Surrogate-model predictions

surrogate HSE06 gives Re on Ga's site next to Ti on Zn's site in InGaZnO4 (P2/m) (an ordered alloy) a binding energy (positive if they attract) (between neutral defects) of 0.19 eV.
ML-HSE06 predicts that a nitrogen–manganese defect pair (N_O–Mn_i) in β-gallium oxide (C2/m) has a binding energy (positive if they attract) (N_O(0) + Mn_i(+2) → N_O–Mn_i(+2)) of 1.09 eV.
surrogate HSE06 predicts that a selenium–chromium defect pair (Se_O–Cr_i) in theta-alumina has a binding energy (positive if they attract) (Fermi level at the valence band's top) of -1.91 eV.
ML-predicted HSE06 predicts that a tellurium–vacancy defect pair (Te_O–v_Hf) in monoclinic hafnium oxide (P21/c) has a binding energy (positive if they attract) (between neutral defects) of 6.75 eV.
estimated HSE06 gives a tungsten–chromium defect pair (W_Ga–Cr_i) in wurtzite gallium nitride (P63mc) a binding energy (positive if they attract) (W_Ga(+3) + Cr_i(+2) → W_Ga–Cr_i(+5)) of -2.33 eV.
ML-predicted HSE06 predicts that a sulfur–vacancy defect pair (S_O–v_O) in hafnon (hafnium silicate) has a binding energy (positive if they attract) (S_O(0) + v_O(-2) → S_O–v_O(-2)) of 0.93 eV.
ML-estimated HSE06 gives a carbon–silicon defect pair (C_O–Si_i) in α-quartz silica (P3221) a binding energy (positive if they attract) (Fermi level at the valence band's top) of -0.66 eV.
ML-estimated HSE06 gives a magnesium–tungsten defect pair (Mg_Ge–W_Ge) in α-quartz germanium dioxide (P3121) a binding energy (positive if they attract) (Mg_Ge(0) + W_Ge(+2) → Mg_Ge–W_Ge(+2)) of 1.03 eV.
ML-HSE06 gives a gallium–cobalt defect pair (Ga_B–Co_i) in zinc-blende boron nitride a binding energy (positive if they attract) (Ga_B(0) + Co_i(+1) → Ga_B–Co_i(+1)) of 0.18 eV.
ML-estimated HSE06 gives a phosphorus–antimony defect pair (P_Zn–Sb_Zn) in wurtzite zinc oxide (P63mc) a binding energy (positive if they attract) (P_Zn(+3) + Sb_Zn(+2) → P_Zn–Sb_Zn(+5)) of -2.18 eV.
estimated HSE06 gives B on In's site next to O on P's site in zinc-blende InP (F-43m) a binding energy (positive if they attract) (between neutral defects) of 0.36 eV.
ML-HSE06 gives a carbon–cobalt defect pair (C_F–Co_i) in α-calcium fluoride a binding energy (positive if they attract) (C_F(-2) + Co_i(+1) → C_F–Co_i(-1)) of 2.45 eV.